All values below are estimates from a machine-learned model of what the named method would give, not calculations or measurements. Some random noise has been added.

The short answer is that the ML-estimated r2SCAN+rVV10 work of separation for a layer of Pd(111) on a substrate of tetragonal zirconia-type ZrO2(001) with Cl at a coverage of 0.92 ML sandwiched between them (remark: this method failed a lab check: a work of adhesion's change between two substrates) is 0.79 J/m2.
System: In(101)/fluorite-type BaF2(111) with 10.6 atoms of F per square nanometre between film and substrate (remark: this method failed a lab check: a work of adhesion's change between two substrates); functional: ML-estimated r2SCAN+rVV10; work of separation after relaxation: 0.65 J/m².
Entry for an overlayer of Cu(111) on rock salt-type CaO(001) with 5.0 atoms/nm² of C at the buried interface (remark: not checked against measurements): ML-estimated r2SCAN work of separation (relaxed separated slabs minus the joined interface, per unit area, with the impurity on its preferred side) = about 0.7 J/m².
Note that the ML-estimated r2SCAN+rVV10 work of separation (relaxed, with the impurity staying on whichever surface gives the lower energy) for Pd(001) bonded to polar orthorhombic hafnia-type HfO2(210) with O impurities at 1.1e15 cm⁻² in between (remark: this method failed a lab check: a work of adhesion's change between two substrates) is 0.9 J/m2.
Property: interfacial work of separation; system: Cr(110) on N-ended TaN(0001) (tungsten carbide structure) with 4.0e14 atoms/cm² of N where the two meet (remark: this method has passed no lab check, and failed one on pairs that react); ML-estimated r2SCAN+rVV10 value: 3.7 J/m2.
The predicted relaxed adhesion energy (work per area to split the interface, minimized over which surface keeps the impurity) for the Na(110)/Ti-ended Mn5Si3-type Ti5Si3(10-11) boundary decorated with 9.8e14 atoms/cm² of C (remark: this method has passed no lab check, and failed one on pairs that react), using ML-estimated r2SCAN+rVV10, is about 1.3 J/m2.
The ML-estimated r2SCAN+rVV10 result for the separation energy per unit area (after relaxation, impurity kept on the side that minimizes the energy) of an interface holding 9.0 O atoms per square nanometre between Na(110) and ruthenium diboride-type OsB2(110) (remark: this method has passed no lab check, and failed one on pairs that react) is 2.8 J/m².
Entry for Mo(110) on LaAlO3(10-14) (rhombohedral perovskite structure) with an amount of Zr equivalent to 0.42 ML trapped beneath the film (remark: this method failed a lab check: a work of adhesion's change between two substrates): ML-estimated r2SCAN+rVV10 relaxed work of separation = 1.9 J/m².
With the ML-estimated r2SCAN+rVV10 functional, the film-substrate work of separation (including relaxation, with the impurity remaining on the surface where it is more stable) for Cd(0001) in contact with LiTaO3(11-20) (lithium niobate structure) across an interface containing 6.2 atoms of N per square nanometre (remark: this method failed a lab check: a work of adhesion's change between two substrates) works out to 1.0 J/m².
We report the ML-estimated r2SCAN+rVV10 relaxed film-substrate work of separation for the interface between Fe(110) and delafossite-type PdCoO2(01-12) containing 3.5 atoms/nm² of C (remark: this method has passed no lab check, and failed one on pairs that react) as about 2.4 J/m².
The ML-estimated r2SCAN+rVV10 number for the relaxed work of separation (cost per unit area of detaching the film, with the impurity on the more favourable face) of wurtzite-type AlN(10-10) coated with Bi(0001), with 8.3e14 N atoms per square centimetre at the boundary (remark: this method failed its lab check) is 0.39 J/m².
